Estimated by a model fitted to DFT

ML-predicted HSE06 gives a nearest-neighbor H_i–Ba_Be pair in wurtzite beryllium monoxide (remark: shallow levels aren't counted) an E(2+/+) - E_VBM of 0.55 eV.
surrogate HSE06 predicts that a nearest-neighbor F_i–Cu_i pair in cubic yttrium sesquioxide in Ia-3 (remark: shallow levels aren't counted) has an E(+/0) - E_VBM of 2.44 eV.
surrogate HSE06 gives a nearest-neighbor V_Hf–As_Zr pair in ordered Hf0.5Zr0.5O2 in Pc (modeled as an ordered alloy) (remark: shallow levels aren't counted) an E(5-/7-) - E_VBM of 5.27 eV.
surrogate HSE06 gives a nearest-neighbor Te_C–S_C pair in cubic diamond (carbon) (remark: shallow levels aren't counted) an E(+/0) - E_VBM of 3.02 eV.
estimated HSE06 gives Nb on Hf's site next to interstitial K in monoclinic HfO2 in P21/c (remark: shallow levels aren't counted) an E(0/-) - E_VBM of 5.65 eV.
ML-predicted HSE06 predicts that a nearest-neighbor F_O–Cl_N pair in sinoite (disilicon dinitride oxide) (remark: shallow levels aren't counted) has an E(-/3-) - E_VBM of 6.28 eV.
ML-HSE06 predicts that a nearest-neighbor O_C–F_C pair in 4H-carborundum (remark: shallow levels aren't counted) has an E(5+/3+) - E_VBM of 0.17 eV.
ML-predicted HSE06 gives a nearest-neighbor Ni_i–C_As pair in CuAu-I ordered In0.5Ga0.5As in P-4m2 (modeled as an ordered alloy) (remark: shallow levels aren't counted) an E(0/-) - E_VBM of 0.43 eV.